Surrogate-model predictions

At the ML-HSE06 level, indium-site strontium adjacent to indium-site cadmium in zinc-blende indium(III) phosphide in F-43m shows an association energy (Cd_In^{-} + Sr_In^{+} → (Cd_In–Sr_In)^{0}, positive if bound) of 0.44 eV.
According to ML-HSE06, oxygen-site silicon adjacent to aluminum-site niobium in corundum (aluminium oxide) (remark: shallow levels aren't counted) has a (2+/+) double donor level above the valence band of 2.99 eV.
At the estimated HSE06 level, Mo on Ga's site next to N on O's site in β-Ga2O3 in C2/m shows an association energy (Mo_Ga^{+} + N_O^{0} → (Mo_Ga–N_O)^{+}, positive if bound) of 0.98 eV.
According to ML-r2SCAN, migration of the Li_Ti–V_Ti pair in rock-salt titanium mononitride has a migration barrier of 3.03 eV.